Learned estimates of DFT results for known or invented materials (not first-principles results).

With ML-DD-RSH-CAM with spin-orbit coupling, we obtain for Sr3In3N5 [P-1] a predicted band gap of 1.68 eV.

Calculations on GaAlBa₃P₂ [Imm2] with ML-HSE06 hybrid DFT yield a predicted band gap of 0.00 eV.

Calculations on InGaAg2S4 [Pna21] with ML-DD-r2SCANH with spin-orbit coupling yield a predicted band gap of 2.31 eV.

Calculations on BiTl₈Y₃La₃SbS₁₆ [P1̄] with ML-HSE06 hybrid DFT yield a predicted band gap of 1.67 eV.

Calculations on Li₇N₂Br [Cmmm] with ML-HSE06 hybrid DFT yield a predicted band gap of 2.61 eV.

Calculations on MnNi₆S₂ [I4mm] with ML-HSE06 hybrid DFT yield a predicted band gap of 0.00 eV.

With ML-HSE06 hybrid DFT, we obtain for NpEu₂YO₈ [P2/m] a predicted band gap of 1.60 eV.

Calculations on SiSeF₈ [F4̄3m] with ML-HSE06 hybrid DFT yield a predicted band gap of 7.05 eV.

Calculations on Nb2O5 [P21] with ML-HSE06 hybrid DFT yield a predicted band gap of 3.81 eV.

With ML-HSE06 hybrid DFT, we obtain for C₁₁H₁₁Cl₂K₃O₃ [P1̄] a predicted band gap of 5.12 eV.

Calculations on Sc3AuZn2 [P-3m1] with ML-HSE06 hybrid DFT yield a predicted band gap of 0.00 eV.

With ML-HSE06 hybrid DFT, we obtain for spinel CrLiGeO₄ [Imma] a predicted band gap of 4.70 eV.

Calculations on AlGaSeS [P6₃mc] with ML-HSEsol yield a predicted band gap of 2.12 eV.

Calculations on NaSiGeAs₃ [Ccc2] with ML-GW (G0W0 from HSE06) yield a predicted band gap of 1.20 eV.

With ML-HSE06 hybrid DFT, we obtain for La3PtNS [P21/m] a predicted band gap of 0.00 eV.

Calculations on W₃Cu₂O₈ [P6₃mc] with ML-HSE06 hybrid DFT yield a predicted band gap of 2.25 eV.

With ML-HSE06 hybrid DFT, we obtain for C18H13Br2PO2 [P-1] a predicted band gap of 4.02 eV.

With ML-HSE06 hybrid DFT, we obtain for PdTb₂SrO₅ [P4̄m2] (remark: 4f levels left out) a predicted band gap of 3.86 eV.

With ML-HSE06 hybrid DFT, we obtain for In3As5F12 [P63mc] a predicted band gap of 2.50 eV.

Calculations on MoW₃La₂Tl₂O₁₆ [P3m1] with ML-HSE06 hybrid DFT yield a predicted band gap of 3.87 eV.

Calculations on germanium carbide (GeC) [Pa3̄] with ML-HSE06 hybrid DFT yield a predicted band gap of 1.47 eV.

With ML-HSE06 hybrid DFT, we obtain for BiGa₄Mn₃O₁₄ [R3m] a predicted band gap of 1.84 eV.

Calculations on SnIn₄Se₇ [P1] with ML-HSE06 hybrid DFT yield a predicted band gap of 2.06 eV.

With ML-HSE06+D3, we obtain for NpMg₂Na₃Se₆ [P2] a predicted band gap of 1.28 eV.

With ML-HSE06 with spin-orbit coupling, we obtain for BiBaRb [R3] a predicted band gap of 0.83 eV.

With ML-HSE06 hybrid DFT, we obtain for In(TeO3)Br [P21/c] a predicted band gap of 4.19 eV.

Calculations on HfCs₂S₄ [Cmcm] with ML-HSE06+D3 yield a predicted band gap of 2.65 eV.

With ML-HSE06 hybrid DFT, we obtain for Ru₂TmBa₃O₉ [P6₃/mmc] (remark: 4f levels left out) a predicted band gap of 1.50 eV.

Calculations on Ca₃SrO₄ [C2/m] with ML-HSE06 hybrid DFT yield a predicted band gap of 5.06 eV.

Calculations on MgLiRbO₂ [C2/m] with ML-HSE06 hybrid DFT yield a predicted band gap of 4.80 eV.

With ML-HSE06 hybrid DFT, we obtain for Ca6Gd3Fe14O25 [Fmmm] a predicted band gap of 1.40 eV.

Calculations on Y2Te2S [Cmc21] with ML-G0W0 with spin-orbit coupling yield a predicted band gap of 1.80 eV.